Surrogate-model predictions

Q: What does ML-r2SCAN meta-GGA give for tungsten hopping between interstitial positions in bixbyite Sc2O3 (net charge +4)?
A: The migration barrier is 2.41 eV.

Q: What does surrogate r2SCAN meta-GGA give for tin hopping between interstitial positions in tetragonal ZrO2 (net charge +4)?
A: The migration barrier is 2.58 eV.

Task: estimate the ML-r2SCAN meta-GGA result for Ta migration by the vacancy mechanism in SiC (F-43m) (3C, on Si's site, paired with a vacancy of Si, charge +1).
Answer: migration barrier 5.71 eV

Q: What does ML-r2SCAN meta-GGA give for phosphorus hopping between interstitial positions in AlN (singly positive)?
A: The migration barrier is 1.15 eV.

Q: What does ML-r2SCAN meta-GGA give for chromium hopping between interstitial positions in ordered ferroelectric HfZrO4 (triply positive)?
A: The migration barrier is 2.63 eV.

Q: What does ML-predicted r2SCAN meta-GGA give for fluorine hopping between interstitial positions in rutile TiO2 (singly negative)?
A: The migration barrier is 0.61 eV.

Task: estimate the estimated HSE06 hybrid DFT result for yttrium hopping between interstitial positions in MgO (triply positive).
Answer: migration barrier 2.3 eV

Task: estimate the ML-predicted r2SCAN meta-GGA result for zirconium hopping between interstitial positions in diamond-cubic C (singly positive).
Answer: migration barrier 2.48 eV

Task: estimate the estimated HSE06 hybrid DFT result for migration of the Ge_Ca–V_Ca pair in fluorite-type CaF2 (net charge 0).
Answer: migration barrier 1.99 eV

Q: What does surrogate HSE06 hybrid DFT give for migration of the K_La–V_La pair in hexagonal La2O3 (net charge -5)?
A: The migration barrier is 1.68 eV.

Q: What does estimated r2SCAN meta-GGA give for cobalt hopping between interstitial positions in cuprite Cu2O (doubly positive)?
A: The migration barrier is 0.61 eV.

Q: What does ML-HSE06 hybrid DFT give for chromium hopping between interstitial positions in CdTe (singly positive)?
A: The migration barrier is 0.4 eV.

Q: What does ML-estimated r2SCAN meta-GGA give for carbon hopping between interstitial positions in polar orthorhombic HfO2 (doubly positive)?
A: The migration barrier is 1.41 eV.

Q: What does ML-predicted r2SCAN meta-GGA give for migration of the Zr_Zn–V_Zn pair in ZnO (net charge 0)?
A: The migration barrier is 1.46 eV.

Task: estimate the ML-estimated r2SCAN meta-GGA result for migration of the Se_P–V_P pair in InP (singly positive).
Answer: migration barrier 2.23 eV

Q: What does estimated r2SCAN meta-GGA give for lanthanum hopping between interstitial positions in rhombohedral YOF (triply positive)?
A: The migration barrier is 2.47 eV.

Q: What does ML-predicted HSE06 hybrid DFT give for bismuth hopping between interstitial positions in θ-Al2O3 (singly positive)?
A: The migration barrier is 0.82 eV.

Task: estimate the ML-r2SCAN meta-GGA result for migration of the Si_P–V_P pair in GaP (doubly negative).
Answer: migration barrier 2.83 eV

Task: estimate the surrogate r2SCAN meta-GGA result for palladium hopping between interstitial positions in Si (doubly positive).
Answer: migration barrier 0.63 eV

Task: estimate the estimated r2SCAN meta-GGA result for strontium hopping between interstitial positions in zircon-type ZrSiO4 (doubly positive).
Answer: migration barrier 0.38 eV

Task: estimate the estimated r2SCAN meta-GGA result for Ge migration by the interstitial mechanism in LaAlO3 (R-3c) (rhombohedral, charge +4).
Answer: migration barrier 2 eV

Task: estimate the ML-estimated r2SCAN meta-GGA result for Bi migration by the interstitial mechanism in In2O3 (Ia-3) (bixbyite, charge +3).
Answer: migration barrier 1.61 eV

Q: What does ML-predicted r2SCAN meta-GGA give for chromium hopping between interstitial positions in bulk 2H-WSe2 (singly positive)?
A: The migration barrier is 1.05 eV.

Q: What does ML-estimated r2SCAN meta-GGA give for iron hopping between interstitial positions in rutile SnO2 (triply positive)?
A: The migration barrier is 0.6 eV.